Machine-learning estimates, not calculations

ML-estimated r2SCAN+rVV10 predicts that a film of YSi (010) on Ba₃SnO (110) has a work of separation of 0.68 J/m².